La2CoPt4Zn3 (P-4m2) was studied in ML-DFT-r2SCAN, where its C66 equals 30.5 GPa.

monoclinic CoHfS3 (C2/m) was studied in ML-r2SCAN+rVV10, where its C66 equals 21.9 GPa.